A fitted model's guesses (not simulated directly)

amorphous W–B–Te (38 at.% W, 22 at.% B and 40 at.% Te) / ML-DFT-r2SCAN (remark: a learned potential made the glass) / formation energy: 0.05 eV/atom
amorphous SiAlBYO<sub>x</sub> (Si:Al:B:Y = 71:10:10:9) / ML-r2SCAN+rVV10 (remark: a learned potential made the glass) / formation energy: -3.01 eV/atom